formula  method  unrelaxed work of adhesion [J/m²]
HfSe2 monolayer/ZrTe2 interface  ML-r2SCAN+rVV10  0.24
ZrSe3 monolayer/PtTe2 interface  ML-r2SCAN+rVV10  0.40
WSSe monolayer (Se side down)/HfSiS interface  ML-r2SCAN+rVV10  0.30
WSSe monolayer (S side down)/HfN (100) interface  ML-r2SCAN+rVV10  1.42
monolayer MoSi2N4 on TiN(100)  ML-r2SCAN+rVV10  0.53
HfS2 monolayer/Ni (111) interface  ML-r2SCAN+rVV10  1.34
ZrNCl monolayer/ZrSiS interface  ML-r2SCAN+rVV10  0.24
SnS monolayer/Nb2CS2 interface  ML-r2SCAN+rVV10  0.41
monolayer BiOI on Tl(10-10)  ML-r2SCAN+rVV10  0.32
BiOCl monolayer/ZrC (100) interface  ML-r2SCAN+rVV10  0.39
WSi2N4 monolayer/PdBi2 interface  ML-r2SCAN+rVV10  0.31
phosphorene monolayer/Ir (100) interface  ML-r2SCAN+rVV10  4.62
ZrNCl monolayer/Sn (101) interface  ML-r2SCAN+rVV10  0.26
WSi2N4 monolayer/TiC (100) interface  ML-r2SCAN+rVV10  0.40
monolayer SnSe on Nb(110)  ML-r2SCAN+rVV10  4.10
WSi2N4 monolayer/NiAl (110) interface  ML-r2SCAN+rVV10  0.34
monolayer MoTe2 on Mo(100)  ML-r2SCAN+rVV10  2.05
SnS monolayer/HfSiS interface  ML-r2SCAN+rVV10  0.35
monolayer WSi2N4 on Nb2CS2  ML-r2SCAN+rVV10  0.34
SnS monolayer/Cd (10-10) interface  ML-r2SCAN+rVV10  0.52
MoSSe monolayer (Se side down)/Al (100) interface  ML-r2SCAN+rVV10  0.41
ZrS3 monolayer/CuZn (110) interface  ML-r2SCAN+rVV10  0.69
SnS2 monolayer/PdTe2 interface  ML-r2SCAN+rVV10  0.24
monolayer WSSe (Se side down) on Cu3Au(111)  ML-r2SCAN+rVV10  0.65
PbI2 monolayer/VS2 interface  ML-r2SCAN+rVV10  0.21
GaS monolayer/As (01-12) interface  ML-r2SCAN+rVV10  0.29
ZrS3 monolayer/Ti3C2Cl2 interface  ML-r2SCAN+rVV10  0.27
WSSe monolayer (S side down)/TiS2 interface  ML-r2SCAN+rVV10  0.29
MoSSe monolayer (S side down)/Y (0001) interface  ML-r2SCAN+rVV10  2.52
monolayer SnSe on Cu(110)  ML-r2SCAN+rVV10  1.56
MoSSe monolayer (S side down)/TiC (100) interface  ML-r2SCAN+rVV10  0.48